Rough figures, taken from calculations and perturbed at random

2H-WS2, one Cl atom in place of a host S atom immediately neighbouring Mo substituting for W by approximate HSE06 (remark: at or just beyond a band edge in HSE06) -> transition level above valence band (0/-1) 1.74 eV
alpha-Al2O3 (space group R-3c), complex of calcium at an aluminum site and substitutional zinc on the aluminum sublattice by approximate HSE06 -> transition level for 0/-1 relative to the VBM 0.85 eV
diamond cubic Si, Al on Si's site next to interstitial Fe by approximate HSE06 (remark: at or just beyond a band edge in HSE06) -> E(0/-1) − E_VBM 1.04 eV
zinc-blende GaAs (space group F-43m), nearest-neighbor pair of substitutional N on the As sublattice and B in place of one Ga atom by approximate HSE06 (remark: B_Ga–N_As(-2) has rearranged away from the named sites) -> thermodynamic charge transition level (0/-2) from the valence band 1.36 eV
monoclinic HfO2, Y on the Hf site beside Ca in place of one Hf atom by approximate HSE06 (remark: the host may rearrange around Ca_Hf–Y_Hf(0); the host may rearrange around Ca_Hf–Y_Hf(-1)) -> 0/-1 thermodynamic level (from VBM) 0.28 eV
zinc-blende InP (space group F-43m), O on the P sublattice adjacent to the V_In defect by approximate HSE06 (remark: O_P–v_In can rearrange into a lower defect) -> -1/-2 thermodynamic level (from VBM) -0.03 eV
fluorite CaF2, single F vacancy paired with a vacancy left by a missing Ca atom at nearest-neighbour distance by approximate HSE06 -> energy of the -1/-2 transition above the valence band top 9 eV
wurtzite AlN, single C atom replacing N as a nearest neighbour of Sc on the Al sublattice by approximate HSE06 -> thermodynamic +3/0 level above the valence band 0.86 eV